Estimated by a model fitted to DFT

According to ML-predicted HSE06, a single Sn atom replacing In directly beside Hf at a site normally held by Ga in CuAu-I ordered InGaAs2 (an ordered alloy) has a stabilization energy of the pair in Hf_Ga(+1) + Sn_In(+1) → Hf_Ga–Sn_In(+2) of -0.25 eV.
According to ML-predicted HSE06, the Si vacancy immediately neighbouring interstitial Co in Si-I has a Fermi-level-dependent binding energy at the conduction band's bottom of 2.01 eV.
At the surrogate HSE06 level, iron substituting for aluminum paired with interstitial carbon in theta-Al2O3 in C2/m shows a complex binding energy, Fe_Al(-1) + C_i(-2) → Fe_Al–C_i(-3) of -0.25 eV.
At the estimated HSE06 level, a complex of indium in place of one gallium atom and an extra, interstitial iron atom in wurtzite GaN in P63mc shows a binding energy (positive if they attract) (In_Ga(0) + Fe_i(+2) → In_Ga–Fe_i(+2)) of 0.04 eV.
At the ML-predicted HSE06 level, the Li_B-Co_i complex in h-BN in P63/mmc shows a binding energy of the -1 complex of 3.54 eV.
According to ML-HSE06, an O interstitial beside a Mn interstitial in HfZrO4 in Pc (an ordered alloy) has a binding energy (attraction positive) for Mn_i(-1) + O_i(-2) → Mn_i–O_i(-3) of 0.21 eV.
According to ML-estimated HSE06, a complex of silver substituting for hafnium and a missing hafnium atom in monoclinic HfO2 has a binding energy for Ag_Hf(-3) + v_Hf(-1) → Ag_Hf–v_Hf(-4) of 0.52 eV.
At the surrogate HSE06 level, a Li interstitial beside an As_Ga substitution in zinc-blende GaAs shows a binding energy (positive if they attract) (As_Ga(+1) + Li_i(+1) → As_Ga–Li_i(+2)) of -0.3 eV.